A fitted model's guesses for possibly hypothetical materials (not calculations).

formula & space group & method & hole mass [m_0] \\
\hline
Ni$_2$Co(TaO$_4$)$_2$ & P2$_1$ & ML-r²SCAN+U & 11 \\
NaLi$_2$Ga$_5$F$_{10}$ & Cm & ML-r²SCAN+rVV10 & 1.5 \\
AuGeNbO5 & P3 & ML-r2SCAN meta-GGA & 2.9 \\
C$_{13}$H$_{18}$F$_3$AsO$_4$ & Cmcm & ML-r²SCAN+rVV10 & 9 \\
C16H32N8O4PtS4 & P-1 & ML-r²SCAN+rVV10 & 11 \\
V$_2$O$_5$ (vanadium pentoxide) & C2/c & ML-r2SCAN meta-GGA & 2.4 \\
C10H18O5 & C2 & ML-r2SCAN meta-GGA & 10 \\
Rh$_2$S$_3$ (rhodium(III) sulfide) & Pbcn & ML-r2SCAN meta-GGA & 0.8 \\